Properties predicted by machine learning for real and hypothetical materials (not simulated directly).

Calculations on AuAlF8 (P21) with ML-r²SCAN+rVV10 yield a shear modulus of 18.5 GPa. Calculations on LaYP2 (R-3m) with ML-r²SCAN+rVV10 yield a shear modulus of 55 GPa. With ML-r2SCAN, we obtain for Y7Cu13Ir7Pd9 (P-62m) a shear modulus of 49 GPa. With ML-r²SCAN+U, we obtain for Sr3TiTa2O9 (P-3m1) a shear modulus of 98 GPa. With ML-r²SCAN+rVV10, we obtain for Pt2SnSiSe2 (P21) a shear modulus of 73 GPa. Calculations on CrSO4·3H2O (Cc) with ML-r²SCAN+U yield a shear modulus of 18.3 GPa. Calculations on Nb4BiSe (P4mm) with ML-r2SCAN yield a shear modulus of 29.3 GPa. Calculations on Hg7Tl2 (P-31m) with ML-r²SCAN+rVV10 yield a shear modulus of 4.85 GPa. With ML-r2SCAN, we obtain for Pt2CuGe4 (R-3m) a shear modulus of 26.5 GPa. Calculations on Si2AsTe (R3m) with ML-r2SCAN yield a shear modulus of 16.0 GPa. With ML-r2SCAN, we obtain for Zr14In4GaIr5 (Cmmm) a shear modulus of 51 GPa. With ML-r2SCAN, we obtain for EuLu4Tl2Mo2O16 (C2/m) a shear modulus of 66 GPa.